Estimates for ideal, clean interfaces

Crystal & Functional & Remark & Result \\
\hline
BiOBr(001) deposited on BaTe2(112) & estimated r2SCAN+rVV10 & - & ideal work of separation (W_sep) 0.34 J m-2 \\
CuMnAs(001) deposited on TaSb2(10-1) & estimated r2SCAN+rVV10 & - & ideal work of separation (W_sep) 1.98 J m-2 \\
Pt3Si(11-1) deposited on NbGe2(10-10) & estimated r2SCAN+rVV10 & - & ideal work of separation (W_sep) 3.27 J m-2 \\
Ca(110) deposited on hexagonal Co(10-11) & estimated r2SCAN+rVV10 & - & ideal work of separation (W_sep) 2.65 J m-2 \\
Fm-3m Ir(100) on I-42d ZnSiAs2(110) & estimated r2SCAN+rVV10 & this method failed a lab check: work of separation & ideal work of separation (W_sep) 3.85 J m-2 \\
Ti2N(111) deposited on Au(111) & estimated r2SCAN+rVV10 & - & ideal work of separation (W_sep) 3.45 J m-2 \\
P63/mmc Cr2AlC(10-10) on Pm-3m YZn(100) & estimated r2SCAN+rVV10 & - & ideal work of separation (W_sep) 2.56 J m-2 \\
Al(100) deposited on Ti3SiC2(10-12) & estimated r2SCAN+rVV10 & - & ideal work of separation (W_sep) 2.77 J m-2 \\
NbGa3(112) deposited on KI(110) & estimated r2SCAN+rVV10 & this method failed a lab check: work of separation & ideal work of separation (W_sep) 0.42 J m-2 \\
P42/mnm MoO2(001) on Fm-3m YSb(100) & estimated r2SCAN+rVV10 & - & ideal work of separation (W_sep) 1.28 J m-2 \\
ZrGe2(010) deposited on Rb2O(100) & estimated r2SCAN+rVV10 & this method failed a lab check: work of separation & ideal work of separation (W_sep) 0.63 J m-2 \\
PbClF(001) deposited on KMgF3(100) & estimated r2SCAN+rVV10 & - & ideal work of separation (W_sep) 0.45 J m-2 \\
Mg(0001) on Al2O3(0001) (corundum type) & estimated r2SCAN+rVV10 & this method failed a lab check: a work of adhesion's change between two substrates & separation work 1.02 J m-2 \\
P63/mmc Mg(10-10) on Fm-3m Pt(100) & estimated r2SCAN+rVV10 & - & ideal work of separation (W_sep) 4.61 J m-2 \\
Ta2N(11-2-1) deposited on ThTe(111) & estimated r2SCAN+rVV10 & - & ideal work of separation (W_sep) 2.33 J m-2 \\
Al(110) deposited on KH(100) & estimated r2SCAN+rVV10 & this method failed a lab check: work of separation & ideal work of separation (W_sep) 0.64 J m-2 \\
Rh2S3(100) deposited on InN(11-20) & estimated r2SCAN+rVV10 & - & ideal work of separation (W_sep) 1.8 J m-2 \\
Ti2GaN(0001) deposited on GaAs(111)A & estimated r2SCAN+rVV10 & this method failed a lab check: work of separation & ideal work of separation (W_sep) 2.9 J m-2 \\
Ag3Sn(100) deposited on RuAl2(111) & estimated r2SCAN+rVV10 & this method failed a lab check: work of separation & ideal work of separation (W_sep) 2.08 J m-2 \\
YH2(111) deposited on WS2(0001) & estimated r2SCAN+rVV10 & this method failed a lab check: work of separation & ideal work of separation (W_sep) 0.71 J m-2 \\
LiAlSi(110) deposited on Cu2O(110) & estimated r2SCAN+rVV10 & - & ideal work of separation (W_sep) 2.07 J m-2 \\
RhSi(110) deposited on PtS(110) & estimated r2SCAN+rVV10 & this method failed a lab check: work of separation & ideal work of separation (W_sep) 2.01 J m-2 \\
Ru(10-11) deposited on Rh(110) & estimated r2SCAN+rVV10 & - & ideal work of separation (W_sep) 4.91 J m-2 \\
Fm-3m InTe(100) on I4/mmm Ca4P2O(001) & estimated r2SCAN+rVV10 & this method failed a lab check: work of separation & ideal work of separation (W_sep) 0.89 J m-2 \\